Machine-learning estimates for real and hypothetical materials

With ML-r2SCAN+rVV10, we obtain for BaRa2SbN (space group Pm, #6) an effective mass of electrons of 0.37 m0.